Machine-learning estimates, not calculations

## I4/mmm Mn3Ga(001) on I41/a SrWO4(001)
ML-predicted r²SCAN+rVV10 results
remark: this method failed a lab check: work of separation
work of separation: 1.16 J/m²

## tetragonal YSi2(103) covered by cubic Rh(111)
ML-predicted r²SCAN+rVV10 results
work of separation: 4.04 J/m²

## tetragonal MoO2(101) covered by orthorhombic Pd3S(001)
ML-predicted r²SCAN+rVV10 results
work of separation: 1.67 J/m²

## Au(111) on OsB2(210) (ruthenium diboride structure)
ML-predicted r²SCAN+rVV10 results
remark: this method has passed no lab check, and failed one on pairs that react
work of separation: 2.36 J/m²

## P21/c Ba2Bi2O5(10-1) on Fm-3m PbF2(111)
ML-predicted r²SCAN+rVV10 results
work of separation: 0.5 J/m²

## Re(0001) on SnO(001) (litharge structure)
ML-predicted r²SCAN+rVV10 results
remark: this method failed a lab check: a work of adhesion's change between two substrates
work of separation: 1.62 J/m²

## orthorhombic BaBr2(001) covered by tetragonal LaCuOSe(101)
ML-predicted r²SCAN+rVV10 results
work of separation: 0.57 J/m²

## orthorhombic Pd3Te2(110) covered by cubic TiN(100)
ML-predicted r²SCAN+rVV10 results
work of separation: 1.28 J/m²